Calculated results with some random noise added

alpha-gallium nitride, interstitial hydrogen paired with scandium replacing gallium by approximate HSE06 => pair binding energy (positive = bound) for (Sc_Ga–H_i)⁻ from Sc_Ga⁰ + H_i⁻ 0.35 eV
polar orthorhombic hafnium oxide in Pca21, zirconium replacing hafnium paired with magnesium replacing hafnium by approximate HSE06 => pair binding energy (positive = bound) for n-type limit, E_F = E_c -0.33 eV